Estimated by a model fitted to DFT

Compound & Space group & Case & Method & Result \\
\hline
bixbyite Y2O3 & - & Hf_Y-V_Y pair carrying total charge -2 & ML-predicted r2SCAN & migration energy 3.23 eV \\
Ge & - & interstitially diffusing Fe, q = +3, diamond-cubic & ML-r2SCAN & migration energy 0.62 eV \\
SiC & P63mc & tantalum hopping via vacancies, 4H, on Si's site, paired with a vacancy of Si, charge -1 & ML-predicted r2SCAN & migration barrier 4.38 eV \\
BeO & - & Zr on Be moving with a neighbouring V_Be in the -2 charge state, wurtzite & ML-predicted HSE06 & migration barrier 2.44 eV \\
cuprite Cu2O & - & Zr atom at an interstitial site [+2] & ML-estimated HSE06 & long-range migration barrier 0.68 eV \\
WS2 & P63/mmc & interstitial molybdenum diffusion, bulk 2H, charge +2 & ML-estimated HSE06 & hopping barrier for long-range diffusion 1.26 eV \\
Al2O3 & C2/m & mobile interstitial Zr [0], θ-phase & ML-predicted r2SCAN & migration barrier 1 eV \\
CdTe & - & N_i in the -3 charge state, zinc-blende & ML-HSE06 & migration barrier 1.38 eV \\
rutile SnO2 & - & interstitial Br atom carrying total charge +1 & surrogate HSE06 & migration barrier 0.58 eV \\
CoSi2 & Fm-3m & Br migration by the vacancy mechanism, fluorite-type, on Co's site, paired with a vacancy of Co & ML-r2SCAN & rate-limiting migration barrier 2.72 eV \\
GaP & F-43m & Co_int, q = 0, zinc-blende & ML-predicted HSE06 & energy barrier for diffusion (excluding formation) 0.39 eV \\
ZnTe & F-43m & migration of interstitial platinum, zinc-blende, charge 0 & estimated r2SCAN & hopping barrier for long-range diffusion 0.55 eV \\
zinc-blende InP & - & Cr in interstitial configuration [0] & estimated HSE06 & activation energy for migration 0.78 eV \\
GeO2 & P3121 & interstitial cobalt diffusion, α-quartz, charge 0 & ML-estimated HSE06 & hopping barrier for long-range diffusion 0.38 eV \\
NiSi & - & substitutional Ga on the Si sublattice diffusing with a Si vacancy, orthorhombic & estimated r2SCAN & long-range migration barrier 1.69 eV \\
AlN & P63mc & S on N moving with a neighbouring V_N in the -2 charge state, wurtzite & ML-predicted HSE06 & energy barrier for diffusion (excluding formation) 5 eV \\
bixbyite In2O3 & - & Ti on interstitial sites with charge +2 & ML-predicted HSE06 & migration barrier 1.59 eV \\
ZnSe & F-43m & W in interstitial configuration, q = +2, zinc-blende & surrogate r2SCAN & migration energy 1.06 eV \\
TiO2 & - & interstitial F atom in charge state -1, rutile & estimated r2SCAN & energy barrier for diffusion (excluding formation) 0.71 eV \\
fcc Au & - & substitutional Re on the Au sublattice diffusing with a Au vacancy & surrogate r2SCAN & rate-limiting migration barrier 1.37 eV \\
HfO2 & P21/c & diffusing Ba interstitials carrying total charge +2, monoclinic & surrogate HSE06 & energy barrier for diffusion (excluding formation) 2.14 eV \\
tetragonal ZrO2 & - & interstitial Ar atoms in charge state 0 & ML-predicted HSE06 & energy barrier for diffusion (excluding formation) 1.35 eV \\
BN & F-43m & +2 state of Cd_i, zinc-blende & surrogate HSE06 & kinetic barrier to long-range diffusion 1.42 eV \\
SiGe, ordered as zinc blende (the real alloy is random) & - & interstitial Zr [+2] & ML-estimated HSE06 & activation energy for migration 1.88 eV \\
HfSiO4 & - & interstitial Au with charge +3, zircon-type & ML-estimated r2SCAN & energy barrier for diffusion (excluding formation) 0.9 eV \\
CaF2 & Fm-3m & K migration by the interstitial mechanism, fluorite-type, charge +1 & ML-r2SCAN & diffusion barrier 1.45 eV \\
LaAlO3 & R-3c & interstitial Pd diffusion, rhombohedral, charge +3 & ML-r2SCAN & migration barrier 2.45 eV \\
Si2N2O & Cmc21 & interstitial Mg diffusion, orthorhombic, charge 0 & ML-predicted r2SCAN & migration barrier 0.74 eV \\
BAs & F-43m & vacancy-mediated Hf_B (V_B partner) in charge state 0, zinc-blende & ML-predicted r2SCAN & migration barrier 3.84 eV \\
C & - & diffusing Zn interstitials carrying total charge +2, diamond-cubic & ML-estimated r2SCAN & long-range migration barrier 1.23 eV \\
ZnS & - & As interstitial in charge state +1, zinc-blende & surrogate r2SCAN & kinetic barrier to long-range diffusion 0.76 eV \\
β-Ga2O3 & - & vacancy-assisted Nb on Ga sites (with V_Ga), q = -1 & surrogate HSE06 & migration enthalpy 2.75 eV \\